{"compound": "amorphous Te44Ge31Se25", "method": "ML-r²SCAN+rVV10", "remark": "a learned potential made the glass", "mass per unit volume [g/cc]": 4.99}
{"compound": "amorphous Al53Ta27Zr20 oxide", "method": "ML-r²SCAN+rVV10", "remark": "a learned potential made the glass", "mass per unit volume [g/cc]": 5.38}
{"compound": "amorphous ZrO2-SiO2-Al2O3 (45.5 mol% SiO2 and 5.8 mol% Al2O3, balance ZrO2)", "method": "ML-r²SCAN+rVV10", "remark": "a learned potential made the glass", "mass per unit volume [g/cc]": 3.79}
{"compound": "amorphous Al0.43B0.32Si0.16Mg0.09OxNy (N/(N+O) = 0.06)", "method": "ML-r²SCAN+rVV10", "remark": "a learned potential made the glass", "mass per unit volume [g/cc]": 2.60}
{"compound": "amorphous Ga2O3-MgO-Lu2O3 (47.3 mol% MgO and 4.6 mol% Lu2O3, balance Ga2O3)", "method": "ML-r²SCAN+rVV10", "remark": "a learned potential made the glass", "mass per unit volume [g/cc]": 4.99}
{"compound": "amorphous TiO2-La2O3-Ta2O5 (22.4 mol% La2O3 and 17.5 mol% Ta2O5, balance TiO2)", "method": "ML-r²SCAN+rVV10", "remark": "a learned potential made the glass", "mass per unit volume [g/cc]": 5.96}
{"compound": "amorphous Hf0.78Si0.13Al0.09OxNy (N/(N+O) = 0.5)", "method": "ML-r²SCAN+rVV10", "remark": "a learned potential made the glass", "mass per unit volume [g/cc]": 8.80}
{"compound": "amorphous Te49Sb27Ga17Se7", "method": "ML-r²SCAN+rVV10", "remark": "a learned potential made the glass", "mass per unit volume [g/cc]": 5.57}